KBa3TaO6 [R-3c], neutral Ta vacancy, Ta-rich | ML-r2SCAN | energy of formation 15.7 eV
ordered TiSn$_{0.25}$Si$_{1.75}$ [P$\bar{1}$, no. 2], $\mathrm{V_{Ti}}^{×}$, titanium chemical potential at its upper limit | ML-r2SCAN | energy of formation 2.7 eV
Ga$_3$Se$_4$ [R$\bar{3}$m, no. 166], $\mathrm{V_{Ga}}^{×}$, gallium chemical potential at its upper limit | ML-r2SCAN+rVV10 | energy of formation 0.4 eV
Ni$_{12}$Ca$_2$N$_7$ [P$\bar{6}$, no. 174], $\mathrm{V_{Ca}}^{×}$, calcium chemical potential at its upper limit | ML-r2SCAN | energy of formation 3.6 eV
thallium indium diselenide [R$\bar{3}$m, no. 166], $\mathrm{V_{Se}}^{×}$, selenium chemical potential at its upper limit | ML-r2SCAN+rVV10 | energy of formation 2.2 eV
TaZr$_3$Te$_8$ [R$\bar{3}$m, no. 166], $\mathrm{V_{Zr}}^{×}$, zirconium chemical potential at its upper limit | ML-r2SCAN+rVV10 | energy of formation 3.9 eV
WTi$_2$O$_6$ [P4/mmm, no. 123], $\mathrm{V_{O}}^{×}$, oxygen chemical potential at its upper limit | ML-r2SCAN | energy of formation 5.5 eV
ordered Mg$_2$Sn$_{0.5}$Si$_{0.5}$ [R$\bar{3}$m, no. 166], $\mathrm{V_{Si}}^{×}$, silicon chemical potential at its upper limit | ML-r2SCAN+rVV10 | energy of formation 2.6 eV
Al$_8$Mn$_5$ [Imm2, no. 44], $\mathrm{V_{Mn}}^{×}$, manganese chemical potential at its upper limit | ML-r2SCAN | energy of formation 0.9 eV
TiThMgBaO$_6$ [Pc, no. 7], $\mathrm{V_{O}}^{×}$, oxygen chemical potential at its upper limit | ML-r2SCAN | energy of formation 6.4 eV
VNiSe$_4$ [Cm, no. 8], $\mathrm{v_{V}}^{×}$, vanadium chemical potential at its upper limit | ML-r2SCAN | energy of formation 4.2 eV
zinc indium selenide [Fd$\bar{3}$m, no. 227], $\mathrm{V_{In}}^{×}$, indium chemical potential at its upper limit | ML-r2SCAN | energy of formation 4.2 eV
Ba3LaGa9PdO20 [P21/c], neutral O vacancy, O-rich | ML-r2SCAN | energy of formation 2.5 eV
PbGeOBr$_4$ [C2, no. 5], $\mathrm{V_{Pb}}^{×}$, lead chemical potential at its upper limit | ML-r2SCAN+rVV10 | energy of formation 4.7 eV
W$_2$DyAgO$_8$ [P2/c, no. 13], $\mathrm{V_{O}}^{×}$, oxygen chemical potential at its upper limit | ML-r2SCAN | energy of formation 4.6 eV
MgLa$_2$O$_4$ [I4/mmm, no. 139], $\mathrm{V_{O}}^{×}$, oxygen chemical potential at its upper limit | ML-r2SCAN+U | energy of formation 6.0 eV
TeO2 [P42/mbc], neutral O vacancy, O-rich | ML-r2SCAN+rVV10 | energy of formation 2.7 eV
AgNbVO4 [Pnma], neutral O vacancy, O-rich | ML-r2SCAN | energy of formation 4.5 eV
Ni$_2$Li$_4$As$_2$S [R3, no. 146], $\mathrm{V_{S}}^{×}$, sulfur chemical potential at its upper limit | ML-r2SCAN+rVV10 | energy of formation 4.4 eV
zinc germanate [Fd$\bar{3}$m, no. 227], $\mathrm{V_{O}}^{×}$, oxygen chemical potential at its upper limit | ML-r2SCAN | energy of formation 4.0 eV
AlInCdO$_4$ [Imma, no. 74], $\mathrm{V_{O}}^{×}$, oxygen chemical potential at its upper limit | ML-r2SCAN | energy of formation 4.2 eV
BaCaMgSe3 [Cmcm], neutral Ca vacancy, Ca-rich | ML-r2SCAN+rVV10 | energy of formation 6.8 eV
InTh3N5 [Cmcm], neutral N vacancy, N-rich | ML-r2SCAN | energy of formation 1.5 eV
Cr$_5$S$_4$ [I4/m, no. 87], $\mathrm{V_{S}}^{×}$, sulfur chemical potential at its upper limit | ML-r2SCAN | energy of formation 3.4 eV
Al$_2$YGe$_2$ [P$\bar{3}$m1, no. 164], $\mathrm{V_{Al}}^{×}$, aluminum chemical potential at its upper limit | ML-r2SCAN | energy of formation -0.1 eV
Ag$_2$CuN$_4$O$_{12}$ [P$\bar{1}$, no. 2], $\mathrm{V_{Ag}}^{×}$, silver chemical potential at its upper limit | ML-r2SCAN | energy of formation 1.2 eV
TaAg$_3$O$_4$ [P$\bar{4}$3m, no. 215], $\mathrm{V_{Ag}}^{×}$, silver chemical potential at its upper limit | ML-r2SCAN | energy of formation 0.6 eV
CuSO$_3$ [Pnma, no. 62], $\mathrm{V_{S}}^{×}$, sulfur chemical potential at its upper limit | ML-r2SCAN | energy of formation 3.7 eV
MnSr$_3$H$_7$ [P4/mbm, no. 127], $\mathrm{V_{Mn}}^{×}$, manganese chemical potential at its upper limit | ML-r2SCAN+rVV10 | energy of formation 1.6 eV
C$_6$H$_{24}$N$_4$O$_8$ [P$\bar{1}$, no. 2], $\mathrm{V_{C}}^{×}$, carbon chemical potential at its upper limit | ML-r2SCAN+rVV10 | energy of formation 0.8 eV
La2YLiO [P4/mmm], neutral La vacancy, La-rich | ML-r2SCAN | energy of formation 1.5 eV
Y3NbO7 [C2221], neutral Y vacancy, Y-rich | ML-r2SCAN | energy of formation 12.7 eV